Estimated by a model fitted to DFT

ML-HSE06 run on diamond cubic Si (Fd-3m), Ag on Si's site next to In on Si's site finished: binding energy E_b (positive if bound) for Ag_{Si}⁰ + In_{Si}⁻¹ → (Ag_{Si}–In_{Si})⁻¹ = 0.87 eV
ML-estimated HSE06 run on C-type scandia, interstitial K atom adjacent to an interstitial Li atom finished: binding energy E_b (positive if bound) for K_{i}⁺¹ + Li_{i}⁺¹ → (K_{i}–Li_{i})⁺² = -0.1 eV
ML-HSE06 run on monoclinic gallium(III) oxide, As on the O site adjacent to an interstitial N atom finished: binding energy E_b (positive if bound) for As_{O}⁻¹ + N_{i}⁻¹ → (As_{O}–N_{i})⁻² = -0.22 eV
surrogate HSE06 run on diamond (carbon), Hf on a lattice site adjacent to an interstitial Cu atom finished: binding energy E_b (positive if bound) for Hf_{C}⁰ + Cu_{i}⁰ → (Hf_{C}–Cu_{i})⁰ = 0.73 eV
surrogate HSE06 run on alpha-quartz SiO2 (P3221), P on O's site next to interstitial Cu finished: binding energy E_b (positive if bound) for Fermi level at the valence band maximum = -1.98 eV
surrogate HSE06 run on alpha-Al2O3 (R-3c), B on Al's site next to C on O's site finished: binding energy E_b (positive if bound) for B_{Al}⁰ + C_{O}⁺³ → (B_{Al}–C_{O})⁺³ = 2.69 eV
estimated HSE06 run on ordered Hf0.5Zr0.5O2 (Pc, #7), F on the O site adjacent to an interstitial N atom, chemically ordered alloy finished: binding energy E_b (positive if bound) for F_{O}⁺¹ + N_{i}⁺³ → (F_{O}–N_{i})⁺⁴ = -0.17 eV
estimated HSE06 run on monoclinic hafnia (P21/c, #14), Lu on the Hf site adjacent to an interstitial N atom finished: binding energy E_b (positive if bound) for neutral pair from neutral constituents = 2.58 eV
ML-predicted HSE06 run on rutile stannic oxide (P42/mnm, #136), Si on the Sn site adjacent to Sr on the Sn site finished: binding energy E_b (positive if bound) for Si_{Sn}⁰ + Sr_{Sn}⁰ → (Si_{Sn}–Sr_{Sn})⁰ = 1.23 eV
ML-estimated HSE06 run on IGZO (P2/m, #10), Si on the In site adjacent to Zr on the Ga site, chemically ordered alloy finished: binding energy E_b (positive if bound) for Si_{In}⁺¹ + Zr_{Ga}⁺¹ → (Si_{In}–Zr_{Ga})⁺² = -0.05 eV
estimated HSE06 run on zircon (ZrSiO4), B on the Zr site adjacent to a Zr-on-Si antisite (remark: shallow levels aren't counted) finished: E(+2/+1) - E_VBM = 0.25 eV
ML-estimated HSE06 run on monoclinic zirconium dioxide, migration of the Sb interstitial, q = +3 finished: migration barrier = 2.35 eV
estimated HSE06 run on aluminum nitride, B on the Al site adjacent to Re on the Al site finished: binding energy E_b (positive if bound) for B_{Al}⁰ + Re_{Al}⁻¹ → (B_{Al}–Re_{Al})⁻¹ = 0.39 eV
ML-predicted r²SCAN run on SiC (P63mc), Cr migration by the vacancy mechanism, 4H, on C's site, paired with a vacancy of C, charge -1 finished: migration barrier = 4.12 eV
estimated HSE06 run on gallium(III) arsenide, migration of the Te interstitial, q = -2 finished: migration barrier = 1.1 eV
ML-estimated HSE06 run on rhombohedral LAO, F on the O site adjacent to W on the La site (remark: shallow levels aren't counted) finished: E(+4/+3) - E_VBM = 2.4 eV